| crystal | symmetry | system | functional | result |
|---|---|---|---|---|
| Sr2CaO3 | P-3m1 | - | ML-r²SCAN+rVV10 | isotope-pure κph at T = 300 K, averaged over directions (BTE, r2SCAN) 8.1 W/mK |
| hexagonal Mg₇Ta₁₄As₂PtO₄₈ | P6₃/m, no. 176 | at 300 kelvin | ML-r²SCAN | phonon thermal conductivity of the isotopically pure crystal 3.5 W/mK |
| monoclinic TiLu₂S₅ | C2/m, no. 12 | - | ML-r²SCAN+rVV10 | isotope-pure κph at T = 300 K, averaged over directions (BTE, r2SCAN) 3.6 W/mK |
| monoclinic CrCoF₅ | C2/c, no. 15 | at 300 kelvin | ML-r²SCAN+U | phonon thermal conductivity of the isotopically pure crystal 3.4 W/mK |
| Be4Cu2AsP3O16 | C2/m | at 300 K | ML-r²SCAN | phonon thermal conductivity of the isotopically pure crystal 3.5 W/mK |
| hexagonal Mg₂SrO₃ | P6₃mc, no. 186 | at 300 kelvin | ML-r²SCAN | phonon thermal conductivity of the isotopically pure crystal 11.9 W/mK |
| BaCu2GeSe7S3 | P212121 | temperature: 300 | ML-r²SCAN+rVV10 | isotope-pure κph at T = 300 K, averaged over directions (BTE, r2SCAN) 0.62 W/mK |
| CsHgGaTe3 | P-62m | temperature: 300 | ML-r²SCAN | isotope-pure κph at T = 300 K, averaged over directions (BTE, r2SCAN) 0.37 W/mK |
| tetragonal ZnLi₂GeS₄ | I-4, no. 82 | - | ML-r²SCAN | isotope-pure κph at T = 300 K, averaged over directions (BTE, r2SCAN) 9.9 W/mK |
| trigonal Zn₈Mg₂Se₅S₅ | P3m1, no. 156 | at 300 kelvin | ML-r²SCAN | phonon thermal conductivity of the isotopically pure crystal 13.1 W/mK |
| triclinic SnS | P1, no. 1 | at 300 kelvin | ML-r²SCAN | phonon thermal conductivity of the isotopically pure crystal 1.34 W/mK |
| tetragonal Ta₄MgNa₂O₁₂ | P4/nbm, no. 125 | at 300 kelvin | ML-r²SCAN | phonon thermal conductivity of the isotopically pure crystal 2.78 W/mK |
| CaCo2O4 | P2/m | - | ML-r²SCAN | isotope-pure κph at T = 300 K, averaged over directions (BTE, r2SCAN) 30.2 W/mK |
| tetragonal NiZrRaS₅ | I-4, no. 82 | at 300 kelvin | ML-r²SCAN+rVV10 | phonon thermal conductivity of the isotopically pure crystal 1.57 W/mK |
| monoclinic LaTmSiPbO₇ | C2/m, no. 12 | at 300 kelvin | ML-r²SCAN | phonon thermal conductivity of the isotopically pure crystal 3.10 W/mK |
| triclinic Sc₂Si₂Te₃S₃ | P1, no. 1 | temperature: 300 | ML-r²SCAN | isotope-pure κph at T = 300 K, averaged over directions (BTE, r2SCAN) 4.3 W/mK |